{"compound": "BaTiLu2O6", "space_group": "R-3", "method": "ML-r²SCAN", "bulk modulus [GPa]": 107}
{"compound": "TaPaGa2Ca4O12", "space_group": "P-1", "method": "ML-r²SCAN", "electronic permittivity": 4.22}
{"compound": "Mo2TaO6", "space_group": "P4_2/mnm", "method": "ML-r2SCANh", "estimated band gap [eV]": 0.47}
{"compound": "Al2BiLa2", "space_group": "P4/mbm", "method": "ML-r²SCAN", "plasma frequency [eV]": 2.70}
{"compound": "P-3m1 SnSe2(0001)/P2_1/c NdTaO3(010) heterojunction", "method": "ML-r2SCAN+rVV10 with HSE06 band edges", "remark": "4f levels left out", "valence offset (film less substrate) [eV]": -0.53}
{"compound": "InP/CdxMg1−xSe (x = 0.25) heterojunction on a (001) InP substrate", "method": "ML-HSE06+SOC", "remark": "this method failed a lab check", "hole barrier from the first layer into the second [eV]": 0.99}
{"compound": "TaAl3 in contact with Si(001)", "method": "ML-r2SCAN with HSE06 band edges", "remark": "this method failed a lab check", "electron barrier [eV]": 0.37}
{"compound": "GaSbS3", "space_group": "Pnma", "system": "migration of the gallium vacancy, ion charge: 3, path: the easiest", "method": "ML-r2SCAN+rVV10 on a learned potential's paths", "migration barrier [eV]": 1.05}
{"compound": "ordered HoSeBr0.75Cl0.25O3", "space_group": "Cc", "method": "ML-r²SCAN", "remark": "4f levels left out", "estimated band gap [eV]": 3.87}
{"compound": "Ir2Mo7La2O28", "space_group": "P-1", "method": "ML-HSE06", "electronic permittivity": 4.08}
{"compound": "Pt", "system": "As as a dilute alloying solute", "method": "ML-r²SCAN", "heat of solution from its element [eV]": 0.24}
{"compound": "InNiLi2", "space_group": "F-43m", "system": "(110) face", "method": "ML-r²SCAN", "work function [eV]": 3.84}